According to ML-r2SCAN+rVV10, the (130) surface of YP2 (Pnnm) has a WF of 4.09 eV.

According to ML-r2SCAN, quasi-harmonic to first order, Ti3ScNb2Al2 (Pm) has an average linear CTE at 300 K (r2SCAN) of 8.2 ×10⁻⁶ K⁻¹.

According to ML-hybrid DFT (HSE06), Cs6YAlFe9Ge3As14 (Pmm2) has a predicted energy gap of 0.50 eV.

At the ML-DFT (r2SCAN) level, LaZn5 on Cd2SeTe(110) shows an areal energy density of the interface of -0.20 J m⁻².

According to ML-r2SCAN+rVV10, Ga(010) on NiSi(011) (MnP structure) (remark: this method failed a lab check) has an ideal work of separation (W_sep) of 2.25 J m⁻².

At the ML-r2SCAN+rVV10 level, La3Pd8Au (R3m) shows an incompressibility of 128 GPa.

According to ML-r2SCAN+rVV10, K7NdIn14Sb15 (001) (Pm) has a WF of 3.28 eV.

According to ML-r2SCAN+U, the F–Cl antisite pair in Tl2CuCl2F2 (Cmce) (charge: 0) has an antisite pair formation energy (nearby sites) of 0.96 eV.

At the ML model of the study of a defect (r2SCAN, against HSE06's band edges) level, a Si-on-Ga substitution (Si(Ga)) in Ca5Ga6O14 (Cmc21) (remark: further charges may be stable) shows an E_form (mid-gap Fermi level, growth conditions favoring the defect) of -0.76 eV.

At the ML-r2SCAN+rVV10 level, AgTmSe2 (R-3m) shows a CBM effective mass of 0.56 m0.

According to ML-r2SCAN+U, KVCl2F2 (Cmmm) has a CBM effective mass of 15.0 m0.

According to ML-DFT (r2SCAN), Sc4Ir2ZnGa (R-3m) has a Drude plasma energy ħΩ_p of 4.13 eV.